## C8H10CdK2N2 (No. 15)
ML-r2SCAN+rVV10 results
Debye velocity: 1.89 km s⁻¹